Machine-learning estimates for possibly hypothetical materials

| Compound | Method | Remark | Threshold voltage shift [V] |
|---|---|---|---|
| amorphous SiO2/HfO2 interface modified by an oxide layer of 75 at.% Pr and 25 at.% B on a cation basis | ML-DFT-r2SCAN | a learned potential made the glass; this method failed a lab check; the HfO2 is largely crystalline | -0.509 |
| amorphous SiO2/HfO2 interface modified by an oxide layer of 50 at.% Be and 50 at.% Mg on a cation basis | ML-DFT-r2SCAN | a learned potential made the glass; this method failed a lab check; the HfO2 is largely crystalline | -0.148 |
| amorphous SiO2/HfO2 interface modified by an oxide layer of 75 at.% Zr and 25 at.% Sm on a cation basis | ML-DFT-r2SCAN | a learned potential made the glass; this method failed a lab check; the HfO2 is largely crystalline | -0.192 |
| amorphous SiO2/HfO2 interface modified by an oxide layer of 75 at.% Th and 25 at.% Te on a cation basis | ML-DFT-r2SCAN | a learned potential made the glass; this method failed a lab check; the HfO2 is largely crystalline | -0.497 |
| amorphous SiO2/HfO2 with an oxide layer of 50% Tc and 50% Ti, at 10.9×10¹⁴ cations/cm² | ML-DFT-r2SCAN | a learned potential made the glass; this method failed a lab check; the HfO2 is largely crystalline | -0.215 |
| amorphous SiO2/HfO2 with an oxide layer of 75% Mg and 25% Ta | ML-DFT-r2SCAN | a learned potential made the glass; this method failed a lab check; the HfO2 is largely crystalline | -0.256 |
| a-SiO2/a-HfO2 interface with B–Dy oxide interlayer (cation ratio 50:50, total cation dose 3.6×10¹⁴ cm⁻²) | ML-DFT-r2SCAN | a learned potential made the glass; this method failed a lab check; the HfO2 is largely crystalline | -0.260 |
| amorphous SiO2/HfO2 interface modified by an oxide layer of 50 at.% B and 50 at.% Bi on a cation basis | ML-DFT-r2SCAN | a learned potential made the glass; this method failed a lab check; the HfO2 is largely crystalline | -0.603 |
| amorphous SiO2/HfO2 interface modified by an oxide layer of 75 at.% Yb and 25 at.% Nb on a cation basis | ML-DFT-r2SCAN | a learned potential made the glass; this method failed a lab check; the HfO2 is largely crystalline | -0.135 |
| amorphous SiO2/HfO2 interface modified by an oxide layer of 75 at.% Mg and 25 at.% B on a cation basis | ML-DFT-r2SCAN | a learned potential made the glass; this method failed a lab check; the HfO2 is largely crystalline | -0.288 |
| amorphous SiO2/HfO2 interface modified by an oxide layer of 50 at.% La and 50 at.% Ti on a cation basis | ML-DFT-r2SCAN | a learned potential made the glass; this method failed a lab check; the HfO2 is largely crystalline | -0.355 |
| amorphous SiO2/HfO2 with an oxide layer of 75% W and 25% Th | ML-DFT-r2SCAN | a learned potential made the glass; this method failed a lab check; the HfO2 is largely crystalline | -0.235 |
| amorphous SiO2/HfO2 interface modified by an oxide layer of 75 at.% Tc and 25 at.% Mg on a cation basis | ML-DFT-r2SCAN | a learned potential made the glass; this method failed a lab check; the HfO2 is largely crystalline | -0.256 |
| amorphous SiO2/HfO2 with an oxide layer of 75% Ge and 25% Pb | ML-DFT-r2SCAN | a learned potential made the glass; this method failed a lab check; the HfO2 is largely crystalline | -0.412 |
| amorphous SiO2/HfO2 gate stack with 3.6×10¹⁴ cations/cm² in its PoO_x dipole layer | ML-DFT-r2SCAN | a learned potential made the glass; this method failed a lab check; the HfO2 is largely crystalline | -0.844 |
| amorphous SiO2/HfO2 interface modified by an oxide layer of 50 at.% Ho and 50 at.% U on a cation basis | ML-DFT-r2SCAN | a learned potential made the glass; this method failed a lab check; the HfO2 is largely crystalline | -0.165 |
| amorphous SiO2/HfO2 interface modified by an oxide layer of 50 at.% Nd and 50 at.% La on a cation basis | ML-DFT-r2SCAN | a learned potential made the glass; this method failed a lab check; the HfO2 is largely crystalline | -0.621 |
| amorphous SiO2/HfO2 with an oxide layer of 75% Ga and 25% Sm | ML-DFT-r2SCAN | a learned potential made the glass; this method failed a lab check; the HfO2 is largely crystalline | -0.084 |
| amorphous SiO2/HfO2 with an oxide layer of 75% B and 25% V | ML-DFT-r2SCAN | a learned potential made the glass; this method failed a lab check; the HfO2 is largely crystalline | -0.163 |
| amorphous SiO2/HfO2 interface modified by an oxide layer of 75 at.% V and 25 at.% Ge on a cation basis | ML-DFT-r2SCAN | a learned potential made the glass; this method failed a lab check; the HfO2 is largely crystalline | -0.189 |
| amorphous SiO2/HfO2 interface modified by an oxide layer of 50 at.% B and 50 at.% Ho on a cation basis | ML-DFT-r2SCAN | a learned potential made the glass; this method failed a lab check; the HfO2 is largely crystalline | -0.237 |
| amorphous SiO2/HfO2 interface modified by an oxide layer of 50 at.% Be and 50 at.% Sm on a cation basis | ML-DFT-r2SCAN | a learned potential made the glass; this method failed a lab check; the HfO2 is largely crystalline | -0.268 |
| amorphous SiO2/HfO2 interface modified by an oxide layer of 75 at.% Ta and 25 at.% Al on a cation basis | ML-DFT-r2SCAN | a learned potential made the glass; this method failed a lab check; the HfO2 is largely crystalline | -0.032 |
| amorphous SiO2/HfO2 interface modified by an oxide layer of 50 at.% Ag and 50 at.% Mg on a cation basis | ML-DFT-r2SCAN | a learned potential made the glass; this method failed a lab check; the HfO2 is largely crystalline | -0.789 |